Predictions of a model fitted to DFT (not first-principles results).

Compound, Symmetry, Case, Theory, Remark, Result
K3MnO3, P-1, at 300 K, ML-r2SCAN+U, -, lattice contribution to thermal conductivity in the isotopically pure limit 1.7 W/mK
Cs2NaYH6, No. 11, -, ML-r2SCAN, -, predicted VBM–CBM gap 3.2 eV
Sc3Zn12Cd3InS21, I41/a, (001) surface, ML-r2SCAN+rVV10, -, E_vac − E_VBM 6.1 eV
non-crystalline Si0.59La0.31Y0.1O1.373N0.281, -, -, ML-r2SCAN, a learned potential made the glass, predicted electronic gap counting tail states 3.6 eV
Zn2S, No. 63, (010) face, ML-RPBE, -, E_ads(H) from RPBE 0.9 eV
"SiO2/HfO2 (amorphous, oxide dipole layer with Nb/Ta = 50/50)", -, -, ML-r2SCAN, a learned potential made the glass; this method failed a lab check; the HfO2 is largely crystalline, threshold voltage shift -0.22 V
MgCdGa4S8, P-4, -, ML-evGW0, -, predicted VBM–CBM gap 4.2 eV
Au4P3Se4, No. 2, "(001) face, from the bulk band edges", ML-HSE06, -, E_vac − E_VBM 5.8 eV
non-crystalline 46.8GeO2·46.8SrO·6.4Y2O3, -, -, ML-r2SCAN, a learned potential made the glass, formation energy -2.8 eV/atom
rhenium, No. 194, Ba at infinite dilution, ML-r2SCAN, -, E_sol relative to the pure solute element 6.7 eV
1L-GeS in contact with Ni (111), -, -, ML-r2SCAN+rVV10, -, unrelaxed work of adhesion 2.1 J m-2
C22H24Cl2N2O4, No. 2, -, ML-r2SCAN+rVV10, without LO-TO splitting, highest Γ-point phonon frequency 3206 1/cm